# Properties predicted by machine learning for materials that may not exist

We ran ML-r2SCAN+rVV10 with HSE06 band edges on the Re(10-10)/MoSi2N4 monolayer contact (remark: this method failed a lab check) and found that its electron Schottky barrier is 0.23 eV.
We ran ML-r2SCAN on the (101) facet of NaTaN2 (sodium tantalum nitride) (I-42d, no. 122) and found that its ionization potential is 3.76 eV.
We ran ML-r2SCAN+rVV10 on amorphous Se0.72Ge0.18S0.1 (remark: a learned potential made the glass) and found that its volumetric mass density is 3.96 g/cc.
When Sc(Sn) in Ag2ZnSnSeS3 (P1, no. 1) is calculated with ML-r2SCAN with HSE06 band edges (remark: further charges may be stable), the ε(0/−) − E_v is 0.12 eV.
When PdSb2 on Si(110) is calculated with ML-r2SCAN, the interfacial energy is 0.72 J/m².
We ran ML-r2SCAN on TiSiNiSn (F-43m, no. 216) and found that its plasma frequency ω_p is 3.30 eV.
We ran ML-r2SCAN with hybrid band edges on Al0.6Hf0.4O1.24N0.31/InGaAs2 (remark: a learned potential made the glass; this method failed a lab check) and found that its CBM of Al0.6Hf0.4O1.24N0.31 relative to InGaAs2 is 2.69 eV.
We ran ML-DD-RSH-CAM on interstitial H in Bi2Ti4O11 (C2/c) (remark: further charges may be stable) and found that its ε(0/−) − E_v is 4.19 eV.
When Rh(001) deposited on Li3PO4(010) (lithiophosphate type) is calculated with ML-r2SCAN+rVV10 (remark: this method failed a lab check), the work of separation W_sep is 0.82 J/m².
We ran ML-r2SCAN on the amorphous SiO2/HfO2 interface modified by an oxide layer of 75 at.% V and 25 at.% Ag on a cation basis (remark: a learned potential made the glass; this method failed a lab check; the HfO2 is largely crystalline) and found that its V_t shift is -0.425 V.
We ran ML-r2SCAN on a learned potential's paths on Sn migration by the vacancy mechanism in Y2Rh2Sn (P4/mbm) (path: the easiest) and found that its E_m is 1.39 eV.
When a film of ScNiSi on 3C-SiC(001) is calculated with ML-r2SCAN with HSE06 band edges (remark: this method failed a lab check), the electron Schottky barrier is 0.38 eV.
When the (01-11) facet of samarium oxysulfide (Sm2O2S) (P-3m1, no. 164) (from the bulk band edges) is calculated with ML-HSE06 (remark: 4f levels left out), the ionization potential is 6.02 eV.
We ran ML-r2SCAN on dicobalt silicide (Co2Si) (P4/nmm, no. 129) and found that its predicted E_gap is 0.00 eV.
When Hf5Si3 on In2AsP(001) is calculated with ML-r2SCAN, the interfacial energy is 0.00 J/m².
When Sr6Ca6MgS13 (strontium calcium magnesium sulfide) (P-1, no. 2) is calculated with ML-r2SCAN+rVV10, the bulk elastic modulus is 59 GPa.
When amorphous silicon lanthanum oxynitride (La/(Si+La) = 0.19, N/(N+O) = 0.18) is calculated with ML-r2SCAN with HSE06's shift (remark: a learned potential made the glass; this method failed a lab check), the predicted Tauc gap energy E_T is 5.53 eV.
We ran ML-r2SCAN with HSE06 band edges on a film of YTe on CdS(0001) (remark: this method failed a lab check) and found that its electron Schottky barrier is -0.31 eV.
When Ag11P4O16 (P-1, no. 2) is calculated with ML-r2SCAN, the formation energy per atom is -1.23 eV atom⁻¹.
We ran ML-r2SCAN on Sc in dilute solid solution in 3C-metallic silver and found that its impurity solution energy relative to its pure element is -0.50 eV.
We ran ML-r2SCAN on Al2O3 with an Al3Ga overlayer, with 4.5 interfacial O atoms per nm² (remark: a learned potential made the glass) and found that its ideal work of separation with unrelaxed surfaces is 2.64 J/m².
When the (10-14) facet of Cs2YZn3F12 (cesium yttrium zinc fluoride) (R-3m, no. 166) is calculated with ML-r2SCAN, the vacuum work function is 6.95 eV.
We ran ML-r2SCAN+rVV10 on Ac2Te3 (actinium telluride) (I-43m, no. 217) and found that its m_h* is 0.74 mₑ.
We ran ML-r2SCAN on Ca2HoRuO6 (calcium holmium ruthenium oxide) (Fm-3m, no. 225) and found that its m_h* is 2.22 mₑ.
When amorphous silicon magnesium yttrium barium oxynitride (Mg/(Si+Mg+Y+Ba) = 0.21, Y/(Si+Mg+Y+Ba) = 0.09, Ba/(Si+Mg+Y+Ba) = 0.08, N/(N+O) = 0.47) is calculated with ML-r2SCAN+rVV10 (remark: a learned potential made the glass), the Young modulus is 125 GPa.
We ran ML-r2SCAN on HfO2 with a largely disordered BaMo overlayer (remark: a learned potential made the glass) and found that its ideal work of separation with unrelaxed surfaces is 2.71 J/m².
We ran ML-r2SCAN on Mg2HgZnS4 (Imm2) (temperature: 300) and found that its direction-averaged phonon thermal conductivity of the isotopically pure crystal at 300 K from the Boltzmann transport equation with r2SCAN is 4.0 W m⁻¹ K⁻¹.
When Y2Bi2SbPb7AuS11 (P-1) (temperature: 300) is calculated with ML-r2SCAN+rVV10, the direction-averaged phonon thermal conductivity of the isotopically pure crystal at 300 K from the Boltzmann transport equation with r2SCAN is 0.76 W m⁻¹ K⁻¹.
We ran ML-r2SCAN+rVV10 on the (01-2) facet of C20H12Mn3N14Te6 (P-1, no. 2) (from the bulk band edges) and found that its ionization potential is 4.82 eV.
When OsAs2Se (Pnnm, no. 58) (at 300 K) is calculated with ML-r2SCAN+rVV10, the lattice thermal conductivity κ_pure of isotopically pure material is 21.8 W m⁻¹ K⁻¹.
We ran ML-r2SCAN+rVV10 on NiAl(110) deposited on Hf-terminated SrHfO3(101) (orthorhombic perovskite type) (remark: this method failed a lab check) and found that its work of separation W_sep is 1.50 J/m².
When Ga3IrO6 (gallium iridium oxide) (P4/mmm, no. 123) is calculated with ML-r2SCAN+U, with HSE06's ε∞, the total (electronic + ionic) dielectric constant is 12.2.